# Learned estimates of DFT results for known or invented materials (not simulated directly)

Calculations on BiNi2LaO6 (space group R3) with ML-r²SCAN+U yield a highest long-wavelength LO phonon frequency ωLO of 606 1/cm.
Calculations on CaFeTi(PO4)3 (space group No. 161) with ML-r²SCAN+U yield a highest long-wavelength LO phonon frequency ωLO of 1242 1/cm.
With ML-r2SCAN, we obtain for Na2Sn(OH)6 (space group No. 14) a highest long-wavelength LO phonon frequency ωLO of 3741 1/cm.
With ML-r²SCAN+rVV10, we obtain for Cs2Ta2SiTe18S12 (space group No. 115) a highest long-wavelength LO phonon frequency ωLO of 434 1/cm.
With ML-r2SCAN, we obtain for RuAs3O9 (space group No. 2) a highest long-wavelength LO phonon frequency ωLO of 964 1/cm.
With ML-r2SCAN, we obtain for ordered Zn0.5Cd0.5Se (space group No. 2) a highest long-wavelength LO phonon frequency ωLO of 243 1/cm.
With ML-r2SCAN, we obtain for CaAg2TiS4 (space group No. 121) a highest long-wavelength LO phonon frequency ωLO of 440 1/cm.
Calculations on Hg(NO3)I (space group No. 62) with ML-r²SCAN+rVV10 yield a highest long-wavelength LO phonon frequency ωLO of 1446 1/cm.
With ML-r2SCAN, we obtain for Ag2MgZrS4 (space group No. 82) a highest long-wavelength LO phonon frequency ωLO of 414 1/cm.
Calculations on CdNiOS (space group No. 129) with ML-r2SCAN yield a highest long-wavelength LO phonon frequency ωLO of 532 1/cm.
Calculations on AgGaP2O7 (space group No. 14) with ML-r2SCAN yield a highest long-wavelength LO phonon frequency ωLO of 1244 1/cm.
With ML-r²SCAN+rVV10, we obtain for Sr3TaAs3O (space group No. 62) a highest long-wavelength LO phonon frequency ωLO of 696 1/cm.
Calculations on Sr4BeTe5 (space group R-3m) with ML-r²SCAN+rVV10 yield a highest long-wavelength LO phonon frequency ωLO of 373 1/cm.
Calculations on Ti2Co2SnSe (space group No. 115) with ML-r2SCAN yield a highest long-wavelength LO phonon frequency ωLO of 342 1/cm.
Calculations on CsDyS2 (space group No. 166) with ML-r2SCAN yield a highest long-wavelength LO phonon frequency ωLO of 291 1/cm.
Calculations on Sr2CaInP3 (space group Cmce) with ML-r2SCAN yield a highest long-wavelength LO phonon frequency ωLO of 342 1/cm.